Estimated by a model fitted to DFT

1. wurtzite ZnO (space group P63mc), complex of C at an O site and a Li_i interstitial: surrogate HSE06 (remark: shallow levels aren't counted) +3/+1 level, VBM-referenced 0.4 eV
2. rutile GeO2 (space group P42/mnm), nearest-neighbor pair of interstitial Cr and B replacing a Ge atom: estimated HSE06 (remark: shallow levels aren't counted) +1/0 thermodynamic level (from VBM) 3.18 eV
3. rock-salt MgO, Y on the Mg sublattice adjacent to Sr at a site normally held by Mg: ML-estimated HSE06 (remark: shallow levels aren't counted) transition level above valence band (0/-1) 6.39 eV
4. wurtzite BeO, complex of a single Fe atom replacing Be and a single Na interstitial at nearest-neighbour separation: estimated HSE06 (remark: shallow levels aren't counted) -1/-3 charge-state transition energy above the VBM 9.35 eV
5. wurtzite GaN, Hf_Ga-Ga_i pair: ML-estimated HSE06 (remark: shallow levels aren't counted) energy of the +2/0 transition above the valence band top 2.83 eV
6. polar orthorhombic HfO2, complex of Sc at a site normally held by Hf and the Cr_i defect at nearest-neighbour separation: surrogate HSE06 (remark: shallow levels aren't counted) -2/-3 ionization level above the VBM 5.52 eV
7. α-Al2O3, N on the O site beside B substituting for Al: ML-HSE06 (remark: shallow levels aren't counted) transition level above valence band (+1/0) 1.97 eV
8. bixbyite In2O3, iron at an indium site next to magnesium in place of one indium atom: ML-estimated HSE06 (remark: shallow levels aren't counted) (+1/0) level measured from the valence band maximum 0.5 eV